KUO3Br (space group Cmcm) by ML-r²SCAN -> predicted VBM–CBM gap 2.13 eV
Pt3IrZn (space group P-1) by ML-r²SCAN -> predicted VBM–CBM gap 0.00 eV
La2Ni4AuP3 (space group P-4m2) by ML-r²SCAN -> predicted VBM–CBM gap 0.00 eV
Ga2Fe5WO14 (space group C2/m) by ML-r2SCAN+U+rVV10 -> predicted VBM–CBM gap 0.70 eV
Al2SiPRu2 (space group P-4m2) by ML-r²SCAN -> predicted VBM–CBM gap 0.00 eV
CoCuGa3 (space group P3m1) by ML-r²SCAN -> predicted VBM–CBM gap 0.00 eV
Y6NiTe3Li2 (space group C2/m) by ML-r2SCAN+rVV10 -> predicted VBM–CBM gap 0.00 eV
LaMgAu4Zn2 (space group R-3m) by ML-r²SCAN -> predicted VBM–CBM gap 0.00 eV
SiTl4P3 (space group R-3m) by ML-r²SCAN -> predicted VBM–CBM gap 0.00 eV
YPdBi2 (space group Immm) by ML-r²SCAN -> predicted VBM–CBM gap 0.00 eV
Y2Ga2Al (space group P4/mbm) by ML-r²SCAN -> predicted VBM–CBM gap 0.00 eV
Ta6W5Cu (space group Immm) by ML-r²SCAN -> predicted VBM–CBM gap 0.00 eV
Ag6In5Tm (space group Immm) by ML-r²SCAN (remark: 4f levels left out) -> predicted VBM–CBM gap 0.00 eV
Cs2Cu3O2Br (space group P-3m1) by ML-r2SCAN+rVV10 -> predicted VBM–CBM gap 1.84 eV
Ta3Te4 (space group C2/m) by ML-r²SCAN -> predicted VBM–CBM gap 0.00 eV
Ca2Sn3GeP4 (space group R-3m) by ML-r²SCAN -> predicted VBM–CBM gap 0.00 eV
La2Re2Si2N (space group Immm) by ML-r²SCAN -> predicted VBM–CBM gap 0.00 eV
SrCuIn6 (space group P4/mmm) by ML-r²SCAN -> predicted VBM–CBM gap 0.00 eV
Ta4Rh (space group I4/m) by ML-r²SCAN -> predicted VBM–CBM gap 0.00 eV
Ba2CoNbO6 (space group C2/m) by ML-r2SCAN+U -> predicted VBM–CBM gap 1.92 eV
Ti4MoV5 (space group Cmcm) by ML-LDA -> predicted VBM–CBM gap 0.00 eV
MgCdCr4O8 (space group F-43m) by ML-r2SCAN+U -> predicted VBM–CBM gap 2.89 eV
Pd5PbSn (space group P3m1) by ML-r²SCAN -> predicted VBM–CBM gap 0.00 eV
MnInIBrCl2 (space group C2/m) by ML-r2SCAN+U+rVV10 -> predicted VBM–CBM gap 1.90 eV
Sr2ScHfO6 (space group C2) by ML-r²SCAN -> predicted VBM–CBM gap 0.00 eV
La4NiSn2 (space group P21/m) by ML-r²SCAN -> predicted VBM–CBM gap 0.00 eV
Ca6Sc2FeP3O3 (space group P63/mmc) by ML-r2SCAN+rVV10 -> predicted VBM–CBM gap 0.00 eV
Ca3Cr8RhO16 (space group Cm) by ML-r²SCAN -> predicted VBM–CBM gap 1.68 eV
YIn2Fe2PdPt (space group P42/mnm) by ML-r²SCAN -> predicted VBM–CBM gap 0.00 eV
Hf6Nb5Cd6N9 (space group I-42m) by ML-r²SCAN -> predicted VBM–CBM gap 0.00 eV
Ca5Se4S (space group Immm) by ML-r2SCAN+rVV10 -> predicted VBM–CBM gap 2.44 eV
Ta2GeSi3 (space group P4mm) by ML-r²SCAN -> predicted VBM–CBM gap 0.00 eV